Machine-learning estimates, not calculations

Calculations on P-3m1 TiS2(0001) on R-3 ZnGeO3(0001) with ML-predicted r2SCAN+rVV10 yield a work per unit area to separate the interface into two free surfaces of 0.5 J m-2. With ML-predicted r2SCAN+rVV10, we obtain for hexagonal SrAg5(10-10) on rhombohedral Sb2Te3(0001) (remark: this method failed a lab check: work of separation) a work per unit area to separate the interface into two free surfaces of 1.1 J m-2. Calculations on L12 ThRh3(100) on orthorhombic Cr3C2(101) with ML-predicted r2SCAN+rVV10 yield a work per unit area to separate the interface into two free surfaces of 4.2 J m-2. With ML-predicted r2SCAN+rVV10, we obtain for cubic NbN(100) on monoclinic As2Se3(010) (remark: this method failed a lab check: work of separation) a work per unit area to separate the interface into two free surfaces of 0.7 J m-2.